Machine-learning estimates, not calculations

{"compound": "rutile SnO2", "system": "Mg_Sn substitution paired with Si on the Sn site", "method": "ML-predicted HSE06", "binding energy (positive if they attract) (Fermi level at the valence band's top) [eV]": 0.77}